Estimates, from a fitted model

ML-estimated static relative permittivity
Sr4Ta2O9 | 15
Ba2AlReTe4S3 | 13
NaLa0.4Gd0.6S2O8 | 7.9
Ba2Dy0.3Yb0.7NbCe0.018O6.036 | 35
Cd4ErB3S10 | 11
Si0.95Al0.05Fe | 52
Er3Nb5P2O22 | 18
Zn2CO4 | 9
Li3.08Na0.04AsGe4 | 18
Zr0.54Ti0.46PbO3 | 290
Na4Tb6CoSb10O27 | 12
Hf0.41Y0.59O1.91 | 19
RbTi6Co3ClO18 | 19
TcH4NS4 | 6.9
Dy2CuBi4S10 | 45
Cs6GdPO7 | 10
Dy4Mn3Co2SeO16 | 14
BaSc6Ga2Fe3Se16 | 16
SnCl4 | 4.5
Pb0.57Sn0.43Te | 440
LiNbCaO4 | 14
Na2PtI4 | 6.8
Co4Nb2S9 | 19
SrPO3 | 8
CaNdGaO4 | 17
Sr2TbTa0.8Nb0.2Ce0.018O6.04 | 27
Ag5KMo9O30 | 14
YV0.6As0.4O4 | 11
LaGdO3 | 28
Ba0.64Ca0.36ZrO3 | 48
Ca2MgGe2O7 | 13
Ba2Ta2O7 | 40